A machine-learned model estimated all of the following values to approximate the stated functional; they are not calculations or measurements. Some random noise has been added.

The short answer is that the ML-estimated r2SCAN interfacial segregation energy for substitutional Mg at the interface of Y2In (relaxed from COD 1539401) on SiGe(001) (remark: an idealized interface) is -2.7 eV.
ML-estimated r2SCAN | interstitial Mo at the buried interface of Ta2Si-covered SiGe(001) (remark: an idealized interface) | best-site segregation energy (interface minus semiconductor interior) | -2.5 eV
Evaluating the dopant segregation energy (best interface site relative to the semiconductor interior, negative if the interface is preferred) for N occupying one Si site sitting between the Pd film and the Si(110) surface (remark: an idealized interface) with ML-estimated r2SCAN gives -2.6 eV.
The energy of segregation (dopant at the optimal interface site minus dopant in the semiconductor) that ML-estimated r2SCAN assigns to the Pt_i defect at the interface of amorphous Nb2O5 on Si(001) (remark: an idealized interface; a learned potential made the glass) is -1.9 eV.
For one vanadium atom in an interstitial position at an interface site in the Nb3Ge/SiGe(110) stack (remark: an idealized interface), the interface segregation energy at the ML-estimated r2SCAN level of theory is about -2.4 eV.
Our ML-estimated r2SCAN estimate of the energy of segregation (dopant at the optimal interface site minus dopant in the semiconductor) for the Cr_i defect at the interface of Au on Ge(111) (remark: an idealized interface) is -1.77 eV.
In ML-estimated r2SCAN, the best-site segregation energy associated with an extra F atom between lattice sites in the interfacial region of Sb (arsenic type)/Si(111) (remark: an idealized interface) is -1.5 eV.
System: interstitial Fe at the interface of TaPd3 (relaxed from COD 1523443) on Ge(001) (remark: an idealized interface); functional: ML-estimated r2SCAN; interfacial segregation energy (energy at the preferred interface site, taking the semiconductor interior as zero): -1.5 eV.
Note that the ML-estimated r2SCAN interface segregation energy (referenced to the dopant inside the semiconductor, negative if the best interface site attracts it) for an extra Pt atom between lattice sites where NiSi2 meets Si(110) (remark: an idealized interface) is -1.4 eV.
According to ML-estimated r2SCAN, the segregation energy (best interface site versus semiconductor bulk, negative values favour pile-up) for the Pd interstitial where amorphous HfO2 meets Si3Ge(001) (remark: an idealized interface; a learned potential made the glass) equals about -0.4 eV.
The ML-estimated r2SCAN interface segregation energy (lowest-energy interface site minus semiconductor bulk site) for substitutional Te on the Si site located at the Si(110)/Ag boundary (remark: an idealized interface) is about -2.3 eV.
With the ML-estimated r2SCAN functional, the interface segregation energy (lowest-energy interface site minus semiconductor bulk site) for Bi on a host lattice site at an interface site in the Ta2Si/SiGe(001) stack (remark: an idealized interface) works out to -0.8 eV.
For the segregation energy (final minus initial energy as the dopant leaves the semiconductor interior for the best interface site) for Bi at a site normally held by Si in the interfacial region of Tm (hcp)/SiGe(110) (remark: an idealized interface), the ML-estimated r2SCAN value is about -1.8 eV.
If you need the segregation energy per atom (most stable interface position minus a position inside the semiconductor) for the As-on-Si substitution placed at the PtGe2-on-Si(110) interface (remark: an idealized interface), ML-estimated r2SCAN gives -0.9 eV.
